Surrogate-model predictions

| Formula | Method | Remark | Work of separation [J/m²] |
|---|---|---|---|
| P63mc AlN(0001)B on F-43m SiC(111)A | surrogate r²SCAN+rVV10 | - | 7.13 |
| YIr₂ (100)/RuAl (100) stack | surrogate r²SCAN+rVV10 | - | 4.18 |
| ScGe₂ (021)/TiRu (111) stack | surrogate r²SCAN+rVV10 | - | 4.11 |
| Pd (111)/GaAs (100) stack | surrogate r²SCAN+rVV10 | this method failed a lab check: work of separation | 2.97 |
| Ni₃P (100)/VTc (100) stack | surrogate r²SCAN+rVV10 | - | 5.31 |
| V₂AlC (0001)/CaGa₄O₇ (110) stack | surrogate r²SCAN+rVV10 | this method failed a lab check: work of separation | 3.01 |
| tetragonal MoO₂ (001)/In (001) stack | surrogate r²SCAN+rVV10 | - | 1.04 |
| ScAl₃ (111)/Ag₃Sn (001) stack | surrogate r²SCAN+rVV10 | - | 1.87 |